Estimates for ideal, clean interfaces

compound & theory & work of separation [J/m²] \\
\hline
Cmcm TiSi2(021) on P63/mmc Co(10-10) & ML-r2SCAN+rVV10 & 3.55 \\